Properties predicted by machine learning for possibly hypothetical materials

1. tetragonal Pt2RhGa (space group P4/mmm): ML-r²SCAN dip position in the reflection spectrum 719 nm
2. amorphous Co75B13Hf8Fe4: ML-r²SCAN (remark: a learned potential made the glass) average nearest-neighbor bond length 2.498 Å